These calculated values have been blurred a little, so none is exact

| Compound | System | Method | Thermodynamic charge transition level (0/-1) from the valence band [eV] |
|---|---|---|---|
| monoclinic HfO2 | Ta_Hf substitutional defect immediately neighbouring one N atom in place of a host O atom | approximate HSE06 | 5.06 |